ML-r²SCAN gives monoclinic AgNb₈PtZr (No. 12) a shear modulus of 56 GPa.
ML-GGA-PBEsol gives triclinic Ga₂₁Ge₆Mg₅Na₆ (No. 2) a shear modulus of 24.3 GPa.